TaFe9 (P4/mmm); ML-DFT (r2SCAN); interband ε2 (0.5 eV) 68
Pd$_{14}$SiS (P4/mmm, No. 123); ML-DFT (r2SCAN); interband ε2 (5 eV) 5.50
C15Cs9BrPaN3O3 (P-1); ML-r2SCAN+rVV10 shifted to the HSE06 gap; refractive index at long wavelengths 1.87
Mg9Zn8PdAu3 (P63/mmc); ML-r2SCAN+rVV10; sunlight absorbed by an opaque piece 21.6 %
In$_{4}$Ga$_{5}$ (I4/mmm, No. 139); ML-DFT (r2SCAN); mean interband ε2 from 800 to 2500 nm 72.3
Mn$_{2}$Tl$_{2}$VAs$_{2}$O$_{12}$ (P$\bar{1}$, No. 2); ML-r2SCAN+U; magnetisation 0.183 T
CaHgCuF$_{6}$ (P$\bar{3}$1c, No. 163); ML-DFT (r2SCAN); distance to the next valence band of its spin 0.002 eV
BaGdGeIrO$_{10}$ (P$\bar{3}$1c, No. 163); ML-DFT (r2SCAN); electron density of states mass 5.4 m_e
RbAlNH (P6$_{3}$mc, No. 186); ML-r2SCAN shifted to the HSE06 gap; refractive index at 589 nm 1.99
Cs$_{6}$Be$_{8}$O$_{11}$ (P$\bar{1}$, No. 2); ML-r2SCAN shifted to the HSE06 gap; refractive index at 589 nm 1.69
MgIn2Au3 (P-1); ML-DFT (r2SCAN); rms Fermi velocity 10.0 ×10⁵ m/s
Y$_{3}$Nb$_{48}$Mo$_{4}$Au$_{9}$ (C2, No. 5); ML-DFT (r2SCAN); width of hyperbolic range 0.000 eV
K$_{2}$TlSbF$_{6}$ (Fm$\bar{3}$m, No. 225); ML-hybrid DFT (HSE06); birefringence 0.000
MgAgAl (Amm2); ML-DFT (r2SCAN); elastic constant (C33) 139 GPa
PdY$_{5}$ (Cmmm, No. 65); ML-DFT (r2SCAN); resistivity times mean free path along worst axis 39.5 ×10⁻¹⁶ Ω m²
Mn$_{4}$BeNi$_{3}$Ge$_{4}$ (Pm, No. 6); ML-DFT (r2SCAN); elastic constant (C33) 203 GPa
Ti$_{2}$PdPtGe$_{2}$ (Pm, No. 6); ML-DFT (r2SCAN); distance to the next valence band 0.001 eV
HgPdF$_{4}$ (P2$_{1}$/c, No. 14); ML-r2SCAN shifted to the HSE06 gap; predicted onset above band gap 0.415 eV
Ge$_{4}$Si$_{5}$O$_{18}$ (C2, No. 5); ML-DFT (r2SCAN); largest harvesting figure 1.26 GPa
MgPt$_{2}$Ga$_{2}$ (P4/nmm, No. 129); ML-DFT (r2SCAN); reflectance (450 nm) 58.5 %
Sr$_{6}$Pd$_{2}$Au (Immm, No. 71); ML-DFT (r2SCAN); resistivity times mean free path 37.8 ×10⁻¹⁶ Ω m²
Fr$_{2}$SbH (Pnma, No. 62); ML-r2SCAN+rVV10; Young's modulus 14.4 GPa
Sr$_{2}$RhPdSc$_{2}$O$_{2}$ (P$\bar{4}$m2, No. 115); ML-DFT (r2SCAN); resistivity times mean free path along best axis 16.2 ×10⁻¹⁶ Ω m²
ZrTa6Mn5 (P4mm); ML-DFT (r2SCAN); elastic constant (C13) 133 GPa